Estimates, from a fitted model

For each compound: ML-estimated mean atomic volume [Å³ per atom]; ML-estimated Debye temperature Θ_D [kelvin]
Si9SBrNF5 (P21/c) = 19.2, 290
Na6SmB3O9 = 12.2, 440
Cl$_{6}$KMnRb$_{3}$ = 31, 200
SnH$_{6}$C$_{2}$SOCl$_{2}$ = 14.5, 200
GdIr$_{4}$Sr = 18.5, 220
GaLuO$_{3}$ = 12.0, 460
La2Ti2Te2O5 = 18.2, 280
Bi$_{2}$MoH$_{6}$C$_{2}$NO = 12.8, 200
CFe$_{4}$ = 10.2, 390
B$_{2}$Co$_{2}$Na$_{2}$Se$_{7}$ = 22, 190
Ni3P2 = 11.7, 410
Li$_{2}$H$_{5}$C$_{2}$SBrO$_{6}$ = 11.6, 300
B$_{2}$In$_{7}$ = 22, 180
Cs2C3O2 (C2/c) = 22, 170
Ca2.2La1.8Bi3 = 33, 190
SnP2H18C6F4 = 10.3, 240